Estimates, from a fitted model

Table. ML-estimated bandgap [eV].
Al2BeS4 [Fd-3m] = 4.02
Ru0.98Bi0.02CuO3 = 0.29
FO8S3Sr3 = 5.44
AlCu2InSe4 = 1.65
CaMgO4Pb = 2.93
Cd0.8Sn0.2BiClO2 = 3.03
Dy6Pb2S12Sn = 1.78
Pb0.84Mn0.16Br2 = 3.33
Cu9K6Nb3P2Se20 = 1.56
Sr0.3H0.7GaO2 = 4.61
GeO5Yb2 = 4.35
F9OSbTc = 3.16
CuGe2Na2S6 = 2.34
Na2Ga2Si0.5Ge0.5S6 = 3.39
Ca(OH)Cl·4H2O = 6.65
NaPrSe3Sr = 2.87
CeN2Na2 = 1.78
Ca2Se4Sn = 1.67
CaIBr = 5.99
Hf3K4Se15 = 1.90
BaLi2O14Ti6 [Cmce, orthorhombic] = 3.27
Cs2CdBr0.4Cl3.6 = 4.74
GeSe0.8O0.2 = 1.32
Cd3As0.5P1.5 = 0.38